Machine-learning estimates for possibly hypothetical materials (not first-principles results).

Calculations on a LaGaO3/NaNb0.75Sb0.25O3 heterostructure, strained to SrTiO3 (001) with an ML model of a dielectric-dependent hybrid + spin-orbit coupling (remark: this method failed a lab check) yield a conduction band step from LaGaO3 to NaNb0.75Sb0.25O3 of -2.2 eV.

Calculations on PbSnO3/Sr0.5Pb0.5SnO3 on BiSc0.75In0.25O3(001) with an ML model of a dielectric-dependent hybrid + spin-orbit coupling (remark: this method failed a lab check) yield a conduction band step from PbSnO3 to Sr0.5Pb0.5SnO3 of 0.2 eV.

With an ML model of a dielectric-dependent hybrid + spin-orbit coupling, we obtain for a β-AlIn0.25Ga0.75O3/β-Al1.25In0.25Ga0.5O3 heterostructure, strained to β-Ga2O3 (−201) (remark: this method failed a lab check) a conduction band step from β-AlIn0.25Ga0.75O3 to β-Al1.25In0.25Ga0.5O3 of 0.1 eV.

Calculations on a Ba0.5Sr0.5TiO3/BaSnO3 heterostructure, strained to KTa0.5Nb0.5O3 (001) with an ML model of a dielectric-dependent hybrid + spin-orbit coupling (remark: this method failed a lab check) yield a conduction band step from Ba0.5Sr0.5TiO3 to BaSnO3 of -0.5 eV.

Calculations on CaSnO3/BaSnO3 on Ba0.5Pb0.5SnO3(001) with an ML model of a dielectric-dependent hybrid + spin-orbit coupling (remark: this method failed a lab check) yield a conduction band step from CaSnO3 to BaSnO3 of -1.1 eV.

With an ML model of a dielectric-dependent hybrid + spin-orbit coupling, we obtain for a KNb0.5Sb0.5O3/Ba0.5Ca0.5TiO3 heterostructure, strained to BaTiO3 (001) (remark: this method failed a lab check) a conduction band step from KNb0.5Sb0.5O3 to Ba0.5Ca0.5TiO3 of -0.6 eV.

With an ML model of a dielectric-dependent hybrid + spin-orbit coupling, we obtain for a CaSn0.25Ti0.75O3/KNbO3 heterostructure, strained to SrSn0.5Ti0.5O3 (001) (remark: this method failed a lab check) a conduction band step from CaSn0.25Ti0.75O3 to KNbO3 of -0.9 eV.

Calculations on a β-Al1.5In0.25Ga0.25O3/β-AlIn0.25Ga0.75O3 heterostructure, strained to β-AlGaO3 (−201) with an ML model of a dielectric-dependent hybrid + spin-orbit coupling (remark: this method failed a lab check) yield a conduction band step from β-Al1.5In0.25Ga0.25O3 to β-AlIn0.25Ga0.75O3 of -0.4 eV.